Estimates, from a fitted model

# ML-estimated lattice constant c [angstroms]; ML-estimated modulus of compression [GPa]; ML-estimated formation enthalpy [eV/atom]; ML-estimated total thermal conductivity [W/(m K)]; ML-estimated Debye characteristic temperature [K]
CuSrBO3F (#174) 5.69 84 -2.60 2.87 393
TiSTe (#164) 7.19 34.4 -1.13 4.37 232
Ni2Cd2Ba3O5S2 (#139) 22.57 74 -1.85 1.91 275
WZnCa2O6 (#87) 8.30 146 -2.72 2.50 417
Ir29Sr3Si4B10 (#129) 5.31 278 -0.40 14.0 310
TbCdAu (P-62m) 3.184 85 -0.68 15.5 198
CuLuSi2 (#129) 8.95 114 -0.55 26.0 400
SrAgSe0.75S0.25F (#129) 10.72 60 -2.20 1.11 256
Cs3Li2Ga0.8La0.2Mo4O16 (#122) 10.18 31.8 -2.23 1.22 260
Na0.18In5.82 (P63/mmc) 6.73 38.5 -0.05 37.8 122
Be2ZnBO3F3 (#173) 9.38 96 -2.95 3.46 548
La5Si3O13 (#176) 7.88 118 -3.68 3.71 424
Ni2Se3 (#166) 12.62 80 -0.32 10.2 278
Mo6FeCeCsBr18 (#163) 12.13 14.7 -1.07 0.76 130
Mn0.72Fe0.28S (#186) 7.02 60 -0.86 2.71 282
Ga2Be3Si6O18 (#192) 9.12 174 -2.98 8.6 732
CaMnCl2O6 (#166) 13.85 35.9 -1.17 2.17 312
Ti3Al0.9Ga0.1 (#194) 5.11 108 -0.27 7.6 486
Na2Sb (#190) 8.57 21.4 -0.48 1.21 217
Cd5H5MnN3O6 (R-3c) 11.34 71 -0.87 1.91 289
CdI2O10 (P42mc) 8.98 25.4 -0.23 1.97 216
AlEuTeO6 (#147) 5.66 148 -2.58 6.6 472
Fe1.74Nb0.06Ni0.96Rh0.24P (#82) 4.393 188 -0.45 3.71 407
Ba3HoRhO6 (R-3c) 11.73 112 -2.82 1.32 335
V2TbCsK2O8 (#164) 7.35 47.4 -2.75 1.78 308
Na6P4Sr3S16 (#160) 12.15 28.2 -1.25 0.98 262
Nb5As4 (#87) 3.215 127 -0.65 7.9 358
MnPtCe (#189) 5.02 93 -0.79 4.03 189
Be4Br6O19 (P3) 5.98 19.7 -0.64 2.85 297
Sb12Te (#166) 18.81 38.6 -0.03 10.2 189
Bi0.942Fe1.8259Co0.0761Mo0.156 (P63/mmc) 7.51 93 0.12 4.46 239
MgRhDy (#189) 4.814 81 -0.63 16.9 223